| Crystal | Symmetry | Method | Second-order elastic constant C12 [GPa] |
|---|---|---|---|
| InPd2Ho | #225 | ML-r²SCAN | 101 |
| Ga12ZnLi4 | #229 | ML-r²SCAN | 41 |
| Y4Pd3Ni | Pmm2 | ML-r²SCAN | 77 |
| Mo4VRh3 | #47 | ML-r²SCAN | 194 |
| Tc12Al7Mg10Hf | #2 | ML-r²SCAN | 94 |
| Ir2MgSc2Zr | #164 | ML-r²SCAN | 115 |
| VCa5S4 | #87 | ML-r²SCAN | 30 |
| Ga6ZrSc5 | #71 | ML-r²SCAN | 77 |
| Ga2SrMg2As4 | #12 | ML-r2SCAN+rVV10 | 28 |
| BaNIn2Sn | I4mm | ML-r²SCAN | 40 |
| V2Ti2MgN5 | #12 | ML-r²SCAN | 122 |
| Sr3MnCo2PAu | #31 | ML-r²SCAN | 31 |
| La4Mn3In6Si6Ni37 | #99 | ML-r²SCAN | 109 |
| TeNb2S4 | C2/m | ML-r²SCAN | 22 |
| HfS2As3 | #71 | ML-r²SCAN | 20 |
| CuP2AsSe2 | I-4m2 | ML-r²SCAN | 27 |